Estimates for ideal, clean interfaces

{"compound": "Cr(110)/WC-terminated W2C(110)", "method": "ML-r²SCAN+rVV10", "remark": "this method has passed no lab check, and failed one on pairs that react", "work of separation [J/m²]": 4.47}
{"compound": "hexagonal Co(10-10) with a pyrite-type PdAs2(100) overlayer", "method": "ML-r²SCAN+rVV10", "work of separation [J/m²]": 2.46}
{"compound": "orthorhombic Ca3SiO(110) with a hexagonal YB2(11-20) overlayer", "method": "ML-r²SCAN+rVV10", "remark": "this method failed a lab check: work of separation", "work of separation [J/m²]": 1.48}
{"compound": "Co(0001)/Ta-terminated tungsten carbide-type TaN(10−12)", "method": "ML-r²SCAN+rVV10", "remark": "this method has passed no lab check, and failed one on pairs that react", "work of separation [J/m²]": 4.28}
{"compound": "cubic BeSe(110) with a trigonal GeO2(10-11) overlayer", "method": "ML-r²SCAN+rVV10", "work of separation [J/m²]": 0.69}
{"compound": "FeB-type TiB(101) with a body-centered cubic Mo(100) overlayer", "method": "ML-r²SCAN+rVV10", "work of separation [J/m²]": 5.83}
{"compound": "orthorhombic LaLuO3(100) with a face-centered cubic Al(100) overlayer", "method": "ML-r²SCAN+rVV10", "remark": "this method failed a lab check: work of separation", "work of separation [J/m²]": 1.42}
{"compound": "tetragonal Ca3BN3(110) with a tetragonal LuVO4(110) overlayer", "method": "ML-r²SCAN+rVV10", "work of separation [J/m²]": 0.91}
{"compound": "NaCl-type KI(110) with a tetragonal Pt2Si(101) overlayer", "method": "ML-r²SCAN+rVV10", "remark": "this method failed a lab check: work of separation", "work of separation [J/m²]": 0.63}
{"compound": "Fm-3m TaC(100) on Fm-3m KBr(110)", "method": "ML-r²SCAN+rVV10", "remark": "this method failed a lab check: work of separation", "work of separation [J/m²]": 0.46}
{"compound": "cubic KMgF3(110) with a rhombohedral LaAlO3(10-14) overlayer", "method": "ML-r²SCAN+rVV10", "work of separation [J/m²]": 2.55}
{"compound": "Pt3Sn(111)/MgWO4(010)", "method": "ML-r²SCAN+rVV10", "remark": "this method failed a lab check: a work of adhesion's change between two substrates", "work of separation [J/m²]": 0.66}